Machine-learning estimates (not calculations):

crystal	symmetry	system	theory	remark	result
Hf₈Cr₈MgAg₇S₃₂	Fmm2	-	ML-DFT-r2SCAN	-	bulk modulus K 77 GPa
Y₀.₅Bi₀.₅Ga₀.₂₅Lu₀.₇₅O₃/AgTa₀.₂₅Nb₀.₇₅O₃ heterojunction, pseudomorphic on LSAT(001)	-	-	an ML model of a dielectric-dependent hybrid+SOC	this method failed a lab check	ΔE_v (Y₀.₅Bi₀.₅Ga₀.₂₅Lu₀.₇₅O₃ relative to AgTa₀.₂₅Nb₀.₇₅O₃) 0.3 eV
Ba12Ag3I6Br2Cl	P2/m	-	ML-r2SCAN+rVV10	-	predicted VBM–CBM gap 0.0 eV
Lu₈Sr₂Cs₂GeO₁₆(0 1 0) surface	P-1	-	an ML model of the study of adsorption in HSE06 (starting from r2SCAN's structures)	-	HSE06-calculated fluorine adsorption energy ΔE_F 0.1 eV
Au₄K₃CsF₁₆	C2/c	-	ML-r2SCAN+rVV10	without LO-TO splitting	top zone-centre optical mode 613 cm^-1
Fm-3m InTe(100) on Pm-3m BaZrO3(100)	-	-	ML-r2SCAN+rVV10	this method failed a lab check	work of separation 0.6 J/m^2
SrZrO3	P21/c	S on O's site	an ML model of the study of a defect (r2SCAN, against HSE06's band edges)	further charges may be stable	defect formation energy at mid-gap under the most favorable growth conditions 1.8 eV
Nb₃MoP₆O₂₄	R3	-	ML-r2SCAN+U and HSE06	-	optical permittivity ε_opt 3.3
Ge₂WO₇	Immm	-	ML-DFT-HSE06	-	optical permittivity ε_opt 4.5
bilayer LaSe3	-	-	ML-r2SCAN+rVV10	this method failed a lab check	work of separation 0.34 J/m^2
Er₃PSeS	Imm2	-	ML-r2SCAN+rVV10	4f levels left out	predicted VBM–CBM gap 0.0 eV
C₆H₁₇BClN	P2₁	H on the C site	ML-r2SCAN+rVV10 with HSE06 band edges	further charges may be stable	acceptor ionization energy (0/−) 3.6 eV
Fr3NpF6	I4/mcm	-	ML-PBEsol+U	-	static dielectric constant 10
IrIn₆Ta₅(0 1 1) surface	Immm	-	ML-DFT-r2SCAN	-	work function φ 4.2 eV
AlBa₂₄Sb₅I₃₀(1 0 0) surface	C2/m	-	ML-DFT-r2SCAN	-	E_vac − E_VBM 3.2 eV
trigonal Te (10-10) on a cubic SrTiO₃ (100) substrate	-	-	ML-r2SCAN+rVV10 with HSE06 band edges	-	ΔE_v (Te relative to SrTiO₃) 2.2 eV